Machine-learning estimates, not calculations

Formula & Space group & Case & Theory & Remark & Result \\
\hline
zinc-blende GaP & F-43m & As_Ga-Te_P pair & ML-estimated HSE06 & shallow levels aren't counted & thermodynamic charge transition level (+3/+2) from the valence band 0.17 eV \\
ZnO & P63mc & +2 state of Pd on interstitial sites, wurtzite & ML-predicted r2SCAN & - & diffusion barrier 0.98 eV \\
InGaZnO4 & P2/m & substitutional Mg on the In sublattice beside La in place of one Ga atom, an ordered alloy & estimated HSE06 & - & charge-neutral pair binding energy 0.41 eV \\
m-HfO2 & - & Be_Hf-N_i pair & ML-estimated HSE06 & - & binding energy of the complex formed via Be_Hf(-2) + N_i(+1) → Be_Hf–N_i(-1) 2.21 eV \\
monoclinic ZrO2 & P21/c & Si on Zr's site next to interstitial Cr & surrogate HSE06 & shallow levels aren't counted & ε(+4/+3) above the valence band maximum 0.28 eV \\
ZnTe & F-43m & interstitial Si diffusion, zinc-blende, charge 0 & ML-estimated r2SCAN & - & diffusion barrier 0.53 eV \\
rutile TiO2 & - & nearest-neighbour pair of Nb substituting for Ti and the Na-on-Ti substitution & ML-predicted HSE06 & - & binding energy (attraction positive) for Na_Ti(-1) + Nb_Ti(+1) + h⁺ → Na_Ti–Nb_Ti(+1) 0.23 eV \\
diamond (C) & - & Te_C substitutional defect immediately neighbouring Ca occupying one C site & ML-HSE06 & - & binding energy of the pair in charge state +1 5.12 eV \\
bulk 2H-MoS2 & - & Nb on the Mo sublattice paired with an extra N atom between lattice sites at nearest-neighbour distance & estimated HSE06 & shallow levels aren't counted & transition level above valence band (0/-1) 1.14 eV \\
diamond-cubic Ge & - & interstitial Ni paired with substitutional Au on the Ge site at nearest-neighbour distance & ML-estimated HSE06 & shallow levels aren't counted & ε(0/-1) referenced to the valence band edge 0.22 eV \\
diamond cubic Si & Fd-3m & nearest-neighbor pair of interstitial Fe and substitutional P on the Si sublattice & ML-HSE06 & - & pair binding energy for a Fermi level at the valence band's top -0.47 eV \\
alpha-quartz SiO2 & P3221 & Be on Si's site next to C on Si's site & estimated HSE06 & shallow levels aren't counted & E(0/-1) − E_VBM 2.31 eV \\